These notes report only estimates from a machine-learned model of what the named methods would give, not calculations or measurements. Some random noise has been added.

We report the ML-predicted HSE06 interstitial binding energy (relative to the existing neutral cluster and a distant neutral interstitial, positive if bound) for interstitial Nb attached to a dopant-vacancy complex of composition MgV in germanium as 2.4 eV.
In this work, the defect-defect binding energy for S occupying one Ge site with Sn substituting for Si as its nearest neighbour in SiGe, ordered as zinc blende (the real alloy is random) (remark: all defects neutral) at the ML-predicted HSE06 level is 0.5 eV.
For the complex binding energy (sum of the two neutral formation energies minus that of the neutral pair) of silicon containing a substitutional F atom and Hf occupying one Si site as nearest neighbours, ML-predicted HSE06 yields 2.8 eV.
For the nearest-neighbour pair of substitutional Fe and F at an interstitial site in Si (Fd-3m), the defect binding energy (pair and separate parts all uncharged, positive means bound) expected from ML-predicted HSE06 is about 1.21 eV.
Modelling the 1NN complex of one Sr atom in place of a host Si atom with the Sn-on-Ge substitution in SiGe, ordered as zinc blende (the real alloy is random) with ML-predicted HSE06, one finds that the association energy (energy released on pairing, with all species neutral) is -0.06 eV.
Applied to germanium with Mg substituting for Ge sitting right next to O occupying one Ge site, ML-predicted HSE06 gives the pair binding energy (neutral charge states, negative if unbound) as 2.8 eV.
Density functional theory with ML-predicted HSE06 puts the pair binding energy for substitutional Cu on the Ge site next to Pt on the Ge sublattice in Ge (remark: all defects neutral) at 0.09 eV.
The entry for Br on the Ge sublattice paired with Sb occupying one Ge site at nearest-neighbour distance in Ge (Fd-3m) records the ML-predicted HSE06 binding energy (drop in energy from two distant neutral defects to one neutral pair) as 1.5 eV.
We consider a cluster of four Mg substituted next to a vacancy in germanium with an interstitial Cr atom attached, for which the ML-predicted HSE06 sequential binding energy (energy with which the preformed neutral cluster holds one further neutral interstitial) is 2.1 eV.
At the ML-predicted HSE06 level, the interstitial trapping energy for interstitial C held at a dopant-vacancy complex of composition Si3V in Ge (Fd-3m) (remark: all defects neutral) is 5.5 eV.
The short answer is that the ML-predicted HSE06 defect-pair binding energy (all species neutral, positive for attraction) for Zr at a site normally held by Ge and interstitial Ag on neighbouring sites in Ge (Fd-3m) is 2.49 eV.
Our ML-predicted HSE06 estimate of the complex binding energy (sum of the two neutral formation energies minus that of the neutral pair) for Mn substituting for Ge and the Cu interstitial side by side in SiGe (F-43m) is 2.0 eV.
The table lists the ML-predicted HSE06 neutral-pair binding energy for SiGe containing an interstitial O atom and Se on the Ge sublattice as nearest neighbours as 1.4 eV.
